Surrogate-model predictions

## WC-type TaN, diffusion of N-site Ga via N vacancies
estimated r2SCAN results
migration barrier: 5.1 eV

## orthorhombic YF3, Pt hopping between interstitial positions, q=+2
ML-predicted HSE06 results
migration barrier: 2.01 eV

## corundum Al2O3, Cr hopping between interstitial positions, q=0
ML-predicted r2SCAN results
migration barrier: 3.17 eV

## β-Si3N4, Sb hopping between interstitial positions, q=+3
ML-estimated r2SCAN results
migration barrier: 0.36 eV

## zinc-blende AlAs, Br hopping between interstitial positions, q=-1
ML-r2SCAN results
migration barrier: 1.11 eV

## HfO2 in P21/c, Ag migration by the interstitial mechanism, monoclinic, charge 0
ML-estimated r2SCAN results
migration barrier: 2.07 eV

## LiTaO3 in R3c, Pd migration by the interstitial mechanism, rhombohedral, charge 0
ML-estimated HSE06 results
migration barrier: 0.79 eV

## ordered zinc-blende InGaAs2, Pt hopping between interstitial positions, q=+2
ML-HSE06 results
migration barrier: 0.73 eV

## hexagonal La2O3, diffusion of La-site Ni via La vacancies, q=-4
ML-predicted r2SCAN results
migration barrier: 1.58 eV

## SiC in F-43m, Sr migration by the vacancy mechanism, 3C, on C's site, paired with a vacancy of C, charge -4
surrogate HSE06 results
migration barrier: 4.45 eV

## diamond-cubic Si, Sn hopping between interstitial positions, q=-1
estimated r2SCAN results
migration barrier: 0.74 eV

## zinc-blende ZnS, As hopping between interstitial positions, q=+3
estimated r2SCAN results
migration barrier: 1.31 eV

## wurtzite BeO, diffusion of Be-site Sc via Be vacancies, q=-1
estimated r2SCAN results
migration barrier: 2.31 eV

## HfSiO4 in I41/amd, Te migration by the interstitial mechanism, zircon-type, charge 0
ML-predicted r2SCAN results
migration barrier: 0.3 eV

## ordered crystalline InGaZnO4, Sr hopping between interstitial positions, q=+2
ML-r2SCAN results
migration barrier: 1.28 eV

## zircon-type ZrSiO4, Sb hopping between interstitial positions, q=+1
ML-estimated HSE06 results
migration barrier: 0.52 eV